Estimated by a model fitted to DFT

According to ML-r2SCAN+rVV10, Fm-3m Xe(100) on Cmcm Sr2Ta2O7(010) has a W_sep of 0.16 J/m2.

According to ML-r2SCAN+rVV10, P63/mmc Ti(10-10) on P4/nmm ThOSe(001) (remark: this method failed a lab check: work of separation) has a W_sep of 1.88 J/m2.

According to ML-r2SCAN+rVV10, Pnma PtSi (101) on P-3m1 CaZn2As2 (0001) (remark: this method failed a lab check: work of separation) has a W_sep of 1.43 J/m2.

At the ML-r2SCAN+rVV10 level, R-3c LaCuO3 (01-12) on Pm-3m CsPbF3 (100) (remark: this method failed a lab check: work of separation) shows a W_sep of 1.02 J/m2.

According to ML-r2SCAN+rVV10, Fm-3m HoTe (100) on Pm-3m SrTiO3 (110) (remark: this method failed a lab check: work of separation) has a W_sep of 1.08 J/m2.

According to ML-r2SCAN+rVV10, R-3m Y2C (10-14) on Pm-3m CsAu (110) (remark: this method failed a lab check: work of separation) has a W_sep of 1.09 J/m2.

At the ML-r2SCAN+rVV10 level, P-6m2 MoC(10-10) on Fdd2 Au2O3(010) (remark: this method failed a lab check: work of separation) shows a W_sep of 2.96 J/m2.

According to ML-r2SCAN+rVV10, Pm-3m CuAu3 (111) on Cmc2_1 Sr2Nb2O7 (010) (remark: this method failed a lab check: work of separation) has a W_sep of 0.56 J/m2.

At the ML-r2SCAN+rVV10 level, P6_222 NbGe2 (0001) on P4/mbm Hf3Si2 (100) shows a W_sep of 3.27 J/m2.

At the ML-r2SCAN+rVV10 level, P3_121 IrGe4 (10-11) on Cmmm Ta5B6 (010) shows a W_sep of 3.3 J/m2.

According to ML-r2SCAN+rVV10, I4/mmm Sr3Ti2O7(001) on Pm-3m K3OI(100) has a W_sep of 0.91 J/m2.

At the ML-r2SCAN+rVV10 level, C2/m TaAs2 (10-1) on Fm-3m Ir2P (111) shows a W_sep of 2.27 J/m2.